Values estimated by a neural network for real and hypothetical materials (not simulated directly)

C3Hf4K2Se6Zr2 [C2/m, #12] | ML-r2SCAN meta-GGA | cell volume per atom: 21.0 Å3/atom
As4CsIO6 [P6/mmm, #191] | ML-r²SCAN+rVV10 and r²SCAN | electron Fröhlich parameter αe: 2.20